Surrogate-model predictions

1. CuSe2(101) [Pnnm] grown on TaMoN(001) [P4/nmm]: ML-predicted r2SCAN+rVV10 interfacial work of separation 1.43 J/m2
2. GaP(111)A [F-43m] grown on YCuS2(001) [Pnma]: ML-predicted r2SCAN+rVV10 interfacial work of separation 0.83 J/m2
3. La2Zr2O7(110) [Fd-3m] grown on HfSe3(001) [P21/m]: ML-predicted r2SCAN+rVV10 interfacial work of separation 0.31 J/m2
4. HfB2(11-20) [P6/mmm] grown on MgPd(110) [Pm-3m]: ML-predicted r2SCAN+rVV10 interfacial work of separation 2.98 J/m2
5. SrO(100) [Fm-3m] grown on Cs2O(0001) [R-3m]: ML-predicted r2SCAN+rVV10 interfacial work of separation 0.23 J/m2
6. La(0001) [P63/mmc] grown on Nb5Te4(110) [I4/m]: ML-predicted r2SCAN+rVV10 interfacial work of separation 1.71 J/m2
7. I4/mmm Hf3Te2(001) on P63/mmc WB2(0001): ML-predicted r2SCAN+rVV10 interfacial work of separation 1.78 J/m2
8. Hf3Te2(001) [I4/mmm] grown on Al2TiO5(010) [Cmcm]: ML-predicted r2SCAN+rVV10 (remark: this method failed a lab check: work of separation) interfacial work of separation 0.41 J/m2